Sr$_{2}$La$_{2}$Cu$_{2}$Fe$_{2}$O$_{11}$ [P4mm, No. 99]
functional: ML-r2SCAN+U
electronic density of states at the Fermi level N(E$_{F}$): 0.0660 per eV per atom

Ni5Pd6Pt30Rh4 [P4332]
functional: ML-r2SCAN
electronic density of states at the Fermi level N(E$_{F}$): 1.14 per eV per atom

Sr$_{3}$La$_{2}$OsFe$_{4}$O$_{15}$ [R$\bar{3}$m, No. 166]
functional: ML-r2SCAN+U
electronic density of states at the Fermi level N(E$_{F}$): 0.126 per eV per atom

Cr2GaN [R3m]
functional: ML-r2SCAN
electronic density of states at the Fermi level N(E$_{F}$): 0.401 per eV per atom